Task: estimate the ML-DFT (PBEsol) result for Mg2S8SiSn4 (P63/m, no. 176).
Answer: electronic permittivity 8.6

Task: estimate the ML-r2SCAN with HSE06's shift result for amorphous W-As-Ge-Sb (20 at.% As, 9 at.% Ge and 5 at.% Sb, balance W) (remark: a learned potential made the glass; this method failed a lab check).
Answer: predicted Tauc gap 2.46 eV

Task: estimate the ML-r2SCAN+rVV10 result for a (011) slab of C6H10N2O2 (P-1, no. 2).
Answer: ionization potential 5.69 eV

Task: estimate the ML-r2SCAN meta-GGA result for intermetallic Fe5Au2In (I4/mmm, no. 139).
Answer: predicted band gap 0.00 eV